Surrogate-model predictions

MnPt (001)/RbN3 (001)
functional: ML-r²SCAN+rVV10
remark: this method failed a lab check: work of separation
work of separation: 1.51 J m⁻²

Pb (111) bonded to Hf-terminated SrHfO3 (010)
functional: ML-r²SCAN+rVV10
remark: this method failed a lab check: a work of adhesion's change between two substrates
work of separation: 0.62 J m⁻²

P63/mcm Ti5Si3(0001) on F-43m AlP(111)A
functional: ML-r²SCAN+rVV10
remark: this method failed a lab check: work of separation
work of separation: 2.68 J m⁻²

WSi2 (101)/1T'-MoTe2 (001)
functional: ML-r²SCAN+rVV10
work of separation: 0.63 J m⁻²

Fm-3m Li2Se(110) on P31c Ge3N4(10-10)
functional: ML-r²SCAN+rVV10
work of separation: 1.66 J m⁻²

PdGe (111)/ZrN (100)
functional: ML-r²SCAN+rVV10
work of separation: 2.05 J m⁻²

Hf (0001)/RbO (011)
functional: ML-r²SCAN+rVV10
remark: this method failed a lab check: work of separation
work of separation: 0.5 J m⁻²

Pnma MoO3(100) on P4/nmm NaMgAs(101)
functional: ML-r²SCAN+rVV10
work of separation: 0.96 J m⁻²